Co1 Cs1 Mo2 O8 [P-1, triclinic]; ML-r2SCAN+U; DOS effective mass m*_DOS (holes): 10 m₀
CoPdZnAl [F-43m]; ML-r2SCAN; −Re(ε)/Im(ε) at a wavelength of 633 nm: 0.4
Be1 S1 [F-43m, cubic], lithium substituting for beryllium, under the most favorable growth conditions for the defect; ML-r2SCAN with HSE06 band edges (remark: further charges may be stable); formation energy at the VBM for charge state -1: 2.3 eV
Ag9 Cu1 [C2/m, monoclinic]; ML-r2SCAN; visible light transmission (VLT) through a 10 nm film: 61 %